Rough figures, taken from calculations and perturbed at random

Crystal & System & Functional & Result \\
\hline
corundum (Al2O3) & Fe on Al's site & approximate HSE06 & location of ε(0/-1) above the valence band edge 3.99 eV \\
monoclinic HfO2 & N_O substitution next to Sr substituting for Hf & approximate HSE06 & energy of the -1/-3 transition above the valence band top 2.81 eV \\